Estimates from a network trained on simulations for known or invented materials (not simulated directly):

Calculations on PtGd3Te2 (I4/mmm, No. 139) with ML-r2SCAN+rVV10 yield a largest local moment of 7 μB.

With ML-r2SCAN, we obtain for NaSbAs2Se6 (P21) a density-of-states mass of conduction electrons of 1.5 mₑ.

Calculations on WY2Be3O9 (Immm, No. 71) with ML-r2SCAN yield an energy separation between the two lowest conduction bands of 0.2 eV.

With ML-r2SCAN, we obtain for La3Pt8Ga3 (C2/m) an interband ε_2 at 3 eV of 14.

Calculations on Au2PtMg6 (P-62m, No. 189) with ML-r2SCAN yield a bulk modulus B of 71 GPa.

Calculations on BiGe4TeS2 (P2/m, No. 10) with ML-r2SCAN+rVV10 yield a volume-normalised absorption cross-section of a small spherical particle in water over 700–1350 nm of 2.7 μm²/μm³.

With ML-r2SCAN, we obtain for SnNi2N4 (Pbam, No. 55) a phonon contribution to the Helmholtz free energy (T = 50 K) of 77 meV/atom.

With ML-r2SCAN+rVV10, we obtain for C2/c Y2SiO5(11-1) on P21/c HfO2(10-1) an interface dipole (ID) of -1.0 eV.

With ML-r2SCAN, we obtain for ZnLi2C7 (Cmmm, No. 65) a speed of longitudinal sound waves of 8.9 km/s.

With ML-r2SCAN, we obtain for MgGa4Pd3Sr2 (P-4m2, No. 115) an interband ε_2 at 3 eV of 4.7.

With ML-r2SCAN, we obtain for Ni2Y (P6_3/mmc, No. 194) a real part of the dielectric function at 633 nm of -3.

With ML-r2SCAN, we obtain for W4Ir4Ni4Zn3Zr (R-3m, No. 166) a DOS at E_F of 0.43 per eV per atom.

Calculations on cesium tetratitanate (P-3c1, No. 165) with ML-r2SCAN+rVV10 yield a total magnetic moment per atom of 0.00 μB per atom.

Calculations on amorphous Zr56Hf29Ba15 oxide with ML-r2SCAN+rVV10 (remark: a learned potential made the glass) yield an average coordination number of the cations of 6.6.

Calculations on Fe3Si6Ni2Mo4Au (P-1) with ML-r2SCAN yield an interband ε_2 at 0.75 eV of 48.

Calculations on V3Te2SeF18 (R3c, No. 161) with ML-r2SCAN+U yield a phonon contribution to the Helmholtz free energy (T = 50 K) of 52 meV/atom.

Calculations on WCr3K2O11 (P1, No. 1) with ML-r2SCAN + spin-orbit coupling yield a spin splitting ΔE_VB of 0.3 meV.

With ML-r2SCAN+rVV10 shifted to the HSE06 gap, we obtain for Sr2RaTe3 (P-3m1, No. 164) an estimated onset energy in excess of the band gap E_g of 0.58 eV.

Calculations on Co4N3 (R-3m) with ML-r2SCAN yield a magnetisation μ_0M of 0.00 T.

Calculations on InRhV6 (Pm-3, No. 200) with ML-r2SCAN yield a mean-field ordering temperature of 143 K.

With ML-r2SCAN, we obtain for Sr4Al7InPd8 (Pna21) an imaginary dielectric function ε_2(633 nm) of 12.

With ML-r2SCAN, we obtain for CrAl2O6 (Immm, No. 71) a maximum phonon gap of 52 cm-1.

With ML-r2SCAN with HSE06 band edges, we obtain for a vacant Cu site (VCu) in CuGeAsO (R3m, No. 160) (remark: further charges may be stable) a (0/1-) charge transition level below the CBM of 0.6 eV.

Calculations on In5Ag2Na (Immm, No. 71) with ML-r2SCAN yield a C12 of 36 GPa.